## β-(InxGa1−x)2O3 (x = 0.125)/β-Al0.25In0.5Ga1.25O3 heterojunction on a (001) β-Al1.25Ga0.75O3 substrate
an ML model of a dielectric-dependent hybrid+SOC results
remark: this method failed a lab check
E_c(β-Al0.25In0.5Ga1.25O3) - E_c(β-In0.25Ga1.75O3): -0.06 eV

## Ni13Ga8Al2BeSc2 [P3m1]
ML-r2SCAN meta-GGA results
B_0: 157 GPa